ML-r2SCAN with HSE06 band edges gives silicon(001) covered by BaSi₆, with Li segregation (remark: this method failed a lab check) a Schottky barrier height for electrons of 0.46 eV. ML-r2SCAN with HSE06 band edges predicts that c-BN(001) covered by Nb₂Se₃ (remark: this method failed a lab check) has a Schottky barrier height for electrons of 3.46 eV. ML-r2SCAN with HSE06 band edges gives aluminum nitride (0001) covered by diyttrium carbide (remark: this method failed a lab check) a Schottky barrier height for electrons of 2.63 eV. ML-r2SCAN with HSE06 band edges predicts that 3C-SiC(001) covered by YIr₂ (remark: this method failed a lab check) has a Schottky barrier height for electrons of 0.65 eV.